Pt2ScY (Amm2)
functional: ML-DFT-r2SCAN
formation energy per atom: -1.29 eV/atom

Ga8Lu3Ni3 (Immm), (123) facet
functional: ML-DFT-r2SCAN
electron work function: 4.19 eV

Bi2FO4Sm (P4/mmm)
functional: ML-DFT-r2SCAN
ε(0): 31.7

NiO5Zr2 (P-1)
functional: ML-r2SCANh
formation energy per atom: -3.09 eV/atom